Calculated results with some random noise added

formula	symmetry	case	theory	energy lowering upon pairing, Si_Hf(-1) + Ta_Hf(0) → Si_Hf–Ta_Hf(-1) [eV]
monoclinic HfO2	P21/c	Si on Hf's site next to Ta on Hf's site	approximate HSE06	0.21